Estimates for ideal, clean interfaces

surrogate r2SCAN+rVV10 run on P2₁2₁2 Pd₇Se₄(010) on top of I4/mmm TiAl₃(112) finished: interfacial work of separation = 2.98 J/m2
surrogate r2SCAN+rVV10 run on Ibam SiS₂(100) on top of R3̄ ZnPdF₆(011̄2) finished: interfacial work of separation = 0.2 J/m2
surrogate r2SCAN+rVV10 run on P6̄m2 MoC(101̄1) on top of I4₁/a BaMoO₄(101) (remark: this method failed a lab check: work of separation) finished: interfacial work of separation = 1.11 J/m2
surrogate r2SCAN+rVV10 run on Pm3̄m LuMg(110) on top of R3̄m Sb₂Te₂Se(0001) (remark: this method failed a lab check: work of separation) finished: interfacial work of separation = 1.64 J/m2